# Properties predicted by machine learning for real and hypothetical materials (not calculations)

Within ML-r²SCAN+rVV10 and r²SCAN, Ag4ZrTe4 (I-42m) is found to have a total infrared intensity of 436 km/mol.
Within ML-r²SCAN+U and HSE06, Ca2V4Fe3CoO15 (P1) is found to have a total infrared intensity of 23602 km/mol.
BaIn2O4 (I4_1/a) was studied in ML-r2SCAN, where its total infrared intensity equals 4392 km/mol.
Within ML-r2SCAN, MgZnSi2O6 (C2/c) is found to have a total infrared intensity of 6937 km/mol.
Tm2O2(ZrN2) (P-3m1) was studied in ML-r2SCAN, where its total infrared intensity equals 10379 km/mol.
Within ML-r2SCAN, BeZnSeS (C2/c) is found to have a total infrared intensity of 1659 km/mol.
Sc4SnSe3O14 (R-3) was studied in ML-r2SCAN, where its total infrared intensity equals 20126 km/mol.
Au7P10I (P-62m) was studied in ML-r2SCAN, where its total infrared intensity equals 812 km/mol.
Within ML-PBEsol+U, K2Cu5Si4O14 (P-1) is found to have a total infrared intensity of 15095 km/mol.
Within ML-r²SCAN+rVV10 and r²SCAN, C28H46Ni (P-1) is found to have a total infrared intensity of 7407 km/mol.
Within ML-r2SCAN, CdMgS2 (I-42d) is found to have a total infrared intensity of 1349 km/mol.
SrCa2Ti3H6O12 (P2_1) was studied in ML-r2SCAN, where its total infrared intensity equals 27397 km/mol.
KNa3Bi8Sb3AsO24 (P-1) was studied in ML-r2SCAN, where its total infrared intensity equals 25251 km/mol.
Within ML-r2SCAN, BaCaZn2F8 (I-4) is found to have a total infrared intensity of 2757 km/mol.
Within ML-r²SCAN+rVV10 and r²SCAN, CuGa7As6Te2 (P-4m2) is found to have a total infrared intensity of 2615 km/mol.
Cs3AcAs2O6 (P-3m1) was studied in ML-r2SCAN, where its total infrared intensity equals 5977 km/mol.